Surrogate-model predictions

Nb on In's site next to interstitial C in bixbyite In2O3 (Ia-3) was studied in estimated HSE06, where its binding energy of the complex (positive if bound) for neutral pair from neutral constituents equals 1.01 eV.